Estimates from a network trained on simulations for materials that may not exist (not calculations).

crystal	symmetry	system	functional	result
TiN(001) on SnO2(110) (rutile structure)	-	-	ML-r²SCAN+rVV10 with HSE06 band edges	Schottky barrier to the conduction band -0.60 eV
LaCu₂Si	R-3m, No. 166	(0001) surface plane	ML-DFT (r2SCAN)	work function 2.28 eV